Estimated by a model fitted to DFT

Within estimated r2SCAN+rVV10, ZrSi (010) on a MnGa (001) substrate is found to have an ideal work of separation (W_sep) of 3.2 J/m².
ScB12 (110) on a LaRh2 (110) substrate was studied in estimated r2SCAN+rVV10, where its ideal work of separation (W_sep) equals 4.2 J/m².
Within estimated r2SCAN+rVV10, hexagonal GaN (11-20) on an Ag2O3 (010) substrate is found to have an ideal work of separation (W_sep) of 2.71 J/m².
Within estimated r2SCAN+rVV10, ZnO (0001)A on an InGaN2 (010) [wurtzite (10-10)] substrate is found to have an ideal work of separation (W_sep) of 2.45 J/m².
Sb2Te (0001) on a tetragonal PbTiO3 (100) substrate was studied in estimated r2SCAN+rVV10 (remark: this method failed a lab check: work of separation), where its ideal work of separation (W_sep) equals 0.43 J/m².
Within estimated r2SCAN+rVV10, SrSn2As2 (0001) on a B13C2 (0001) substrate is found to have an ideal work of separation (W_sep) of 1.41 J/m².
NaTlO2 (10-14) on a K2SnCl6 (110) substrate was studied in estimated r2SCAN+rVV10, where its ideal work of separation (W_sep) equals 0.23 J/m².
Within estimated r2SCAN+rVV10, CoGe2 (110) on a cubic CuI (110) substrate (remark: this method failed a lab check: work of separation) is found to have an ideal work of separation (W_sep) of 1.2 J/m².
Within estimated r2SCAN+rVV10, 4H SiC (10-10) on an AgCu2PS4 (110) substrate is found to have an ideal work of separation (W_sep) of 1.85 J/m².
Nb3Te (110) on a BaSiF6 (10-10) substrate was studied in estimated r2SCAN+rVV10 (remark: this method failed a lab check: work of separation), where its ideal work of separation (W_sep) equals 0.41 J/m².
Within estimated r2SCAN+rVV10, CoAl (110) on a PdCoO2 (0001) substrate is found to have an ideal work of separation (W_sep) of 5.06 J/m².
Within estimated r2SCAN+rVV10, CuAu(101) on ZrO2(101) (tetragonal zirconia structure) (remark: this method failed a lab check: a work of adhesion's change between two substrates) is found to have a separation work of 0.82 J/m².
RuAl (111) on a Sn (110) substrate was studied in estimated r2SCAN+rVV10, where its ideal work of separation (W_sep) equals 3.74 J/m².
Within estimated r2SCAN+rVV10, P-62m Pt2Ge(10-11) on Fm-3m LuN(100) (remark: this method failed a lab check: work of separation) is found to have an ideal work of separation (W_sep) of 2.32 J/m².
Co2Si (001) on a trigonal GeO2 (10-11) substrate was studied in estimated r2SCAN+rVV10 (remark: this method failed a lab check: work of separation), where its ideal work of separation (W_sep) equals 2.14 J/m².
Within estimated r2SCAN+rVV10, Mo2B (211) on a Ni (110) substrate is found to have an ideal work of separation (W_sep) of 4.53 J/m².
P63/mcm Zr5Al3C(10-11) on P4/mmm TiAl(001) was studied in estimated r2SCAN+rVV10, where its ideal work of separation (W_sep) equals 3.65 J/m².
Within estimated r2SCAN+rVV10, SrSi6N8 (100) on a SrTe (100) substrate is found to have an ideal work of separation (W_sep) of 1.29 J/m².
Within estimated r2SCAN+rVV10, P-6m2 MoC(10-10) on I4mm Pb2ZrTiO6(110) [perovskite (100)] (remark: this method failed a lab check: work of separation) is found to have an ideal work of separation (W_sep) of 1.25 J/m².
Within estimated r2SCAN+rVV10, P4/mbm Nb3B2(100) on Pm-3n Mo3Si(100) is found to have an ideal work of separation (W_sep) of 4.6 J/m².
Nb4AlC3 (0001) on a Sc5Si3 (0001) substrate was studied in estimated r2SCAN+rVV10, where its ideal work of separation (W_sep) equals 3.97 J/m².
I4/mcm Mo5Si3(101) on C2/m SrBi2O4(100) was studied in estimated r2SCAN+rVV10 (remark: this method failed a lab check: work of separation), where its ideal work of separation (W_sep) equals 1.11 J/m².
Within estimated r2SCAN+rVV10, R-3m B6O(01-12) on Pnma LaBO3(101) is found to have an ideal work of separation (W_sep) of 1.49 J/m².
Pmc21 AlInN2(010) [wurtzite (10-10)] on I41/a BaWO4(001) was studied in estimated r2SCAN+rVV10, where its ideal work of separation (W_sep) equals 0.88 J/m².